README: all listed values are machine-learned estimates of what the stated method would give and should not be cited as calculations or measurements. Some random noise has been added.

With ML-predicted HSE06, the association energy (energy released on pairing, with all species neutral) for substitutional Ag on the B site and an interstitial Co atom side by side in BN (F-43m) is 4.9 eV.
With the ML-predicted HSE06 functional, the neutral binding energy (referenced to the two isolated neutral defects, positive if pairing is favoured) for the first-neighbour pair formed by C substituting for Se and the Cu interstitial in ZnSe works out to 3.1 eV.
For reference, the ML-predicted HSE06 defect-pair binding energy for a pair of adjacent defects in bixbyite In2O3 comprising Mn substituting for In and S at an interstitial site (remark: all defects neutral) is about 1.3 eV.
Density functional theory with ML-predicted HSE06 puts the pairwise binding energy for the nearest-neighbour configuration of one As atom in place of a host N atom and an interstitial Cu atom in cubic BN (remark: all defects neutral) at 1.3 eV.
For a system consisting of a layer of Bi(0001) on a substrate of TiSi2(010) (C49 structure) with B impurities at 2.7e14 cm⁻² sandwiched between them (remark: this method has passed no lab check, and failed one on pairs that react), the ML-predicted r2SCAN+rVV10 work of separation (relaxed separated slabs minus the joined interface, per unit area, with the impurity on its preferred side) is about 0.9 J/m².
The short answer is that the ML-predicted HSE06 pair binding energy (neutral charge states, negative if unbound) for the nearest-neighbour configuration of the O_Ge substitutional defect and a vacancy left by a missing Si atom in SiGe (F-43m) is 1.83 eV.
Entry for a single Cu interstitial attached to the dopant-decorated vacancy Bi2V in Ge (Fd-3m): ML-predicted HSE06 neutral-interstitial binding energy = 2.2 eV.
For the relaxed work of separation (impurity left on the energetically preferred surface) of the Ni(111)/Ta-ended ε-TaN-type TaN(0001) stack with 2.9e14 atoms/cm² of Mg between the layers (remark: not checked against measurements), ML-predicted r2SCAN yields 4.6 J/m2.
